Estimated by a model fitted to DFT

When substitutional K on the Ga site next to Fe at a site normally held by Ga in wurtzite GaN is calculated with ML-predicted HSE06, the binding energy (positive if they attract) (Fermi level at mid-gap) is 0.19 eV.